Predictions of a model fitted to DFT for real and hypothetical materials (not first-principles results)

Formula; Space group; Functional; Result
NbTa2O7F; Cmmm; ML-DFT-HSE06; ε∞ 4.99
La5GaSe2O15; P4/nmm; ML-DFT-HSE06; ε∞ 3.83
GdBiO3; No. 148; ML-HSE06, on the structure from r²SCAN; high-frequency dielectric constant (HSE06) 4.62
CsHgScTe3; No. 63; ML-DFT-r2SCAN; ion-clamped dielectric constant (r²SCAN) 7.83
MgBeTe2; Pmn21; ML-DFT-HSE06; ε∞ 5.90
LaHf2F11; Ibam; ML-DFT-r2SCAN; ion-clamped dielectric constant (r²SCAN) 2.27
NiF2; No. 119; ML-DFT-HSE06; ε∞ 2.41
CaCuScTe3; No. 63; ML-r²SCAN and r²SCAN+rVV10; ε∞ 10.5